compound; space group; case; method; remark; result
K2ZrSe2; P63/mmc; (10-12) surface; ML-r2SCAN+rVV10; -; surface energy per unit area 0.33 J/m^2
calcium metaphosphate; C2/c; -; ML-DFT (r2SCAN); -; total (electronic + ionic) dielectric constant 5.69
MgGeAs2 (100) [I-42d] grown on AgLaOS (001) [P4/nmm]; -; -; ML-r2SCAN+rVV10 with HSE06 band edges; -; valence-band offset (MgGeAs2 minus AgLaOS) 0.53 eV
amorphous MgSiO3 on SiGe3; -; -; ML-r2SCAN with hybrid band edges; "a learned potential made the glass; this method failed a lab check"; electron barrier height 3.13 eV
interface between crystalline MoCuN2 and Al2O3; -; -; ML-DFT (r2SCAN); "a learned potential made the glass; this method failed a lab check"; effective workfunction Φ_eff 4.06 eV
Pb4SnS5; I4/mmm; (001) surface, from the bulk band edges; ML-r2SCAN+rVV10; -; valence band maximum below the vacuum level 4.00 eV
TcNbO4; Pca2_1; -; ML-DFT (r2SCAN); -; formation enthalpy -2.30 eV atom⁻¹
Pb2BiIn3O8; C2/m; -; ML-DFT (r2SCAN); -; bulk modulus B_0 92 GPa
WSe2 (0001) [P6_3/mmc] grown on TiPtSn (100) [F-43m]; -; -; ML-r2SCAN+rVV10 with HSE06 band edges; -; valence-band offset (WSe2 minus TiPtSn) -0.44 eV
CuCdGaS3; Cm; In on Cd's site; ML-hybrid DFT (HSE06); further charges may be stable; (+1/0) thermodynamic transition level above the valence band edge 1.38 eV
K2RbHfHgI2F15; C2/m; -; ML-DFT (r2SCAN); -; formation enthalpy -2.56 eV atom⁻¹
SrF2 (111) covered by Sb (0001); -; -; ML-r2SCAN+rVV10 with HSE06 band edges; -; n-type Schottky barrier height 4.14 eV
yttrium(III) oxide; Pnma; Sb_{Y} defect, in the growth that favours it most; ML-r2SCAN with HSE06 band edges; further charges may be stable; energy of defect formation with the Fermi level at the gap centre 1.30 eV
amorphous Ge17Sb22S61 (at.%); -; -; ML-hybrid DFT (HSE06); a learned potential made the glass; estimated E_g (without band tails) 2.66 eV
ordered Mg0.75Zn0.25O; P-43m; -; ML-r2SCAN+rVV10; -; estimated bandgap 3.25 eV
graphite contact to PbI2 monolayer; -; -; ML-r2SCAN+rVV10; -; ideal work of separation (unrelaxed) 0.21 J/m^2
Sc6Cu7BiP5; I-4; neutral V_{P} defect, P-rich; ML-DFT (r2SCAN); -; formation enthalpy 3.63 eV
Ti2MnIr; Fm-3m; neutral V_{Mn} defect, Mn-rich; ML-DFT (r2SCAN); -; formation enthalpy 1.25 eV
amorphous SnO2–HfO2–In2O3–ZnO (38.7 mol% SnO2, 29.8 mol% HfO2, 10.5 mol% In2O3, 21 mol% ZnO); -; -; ML-r2SCAN+rVV10; a learned potential made the glass; Young modulus 123 GPa
Ni2In/3C-SiC (100) interface; -; -; ML-r2SCAN with HSE06 band edges; this method failed a lab check; n-type Schottky barrier height 0.70 eV
K3Tl3RuO8; C2/m; -; ML-DFT (r2SCAN); -; G 30.6 GPa
interface between Ti3Sn and SiO2; -; -; ML-DFT (r2SCAN); a learned potential made the glass; work of separation W_sep without relaxation 0.99 J/m^2
C9H8Br2O3; P21; -; ML-hybrid DFT (HSE06); -; estimated bandgap 4.21 eV
amorphous B89Ba11 oxide; -; -; ML-r2SCAN with HSE06's shift; "a learned potential made the glass; this method failed a lab check"; estimated Tauc gap 7.16 eV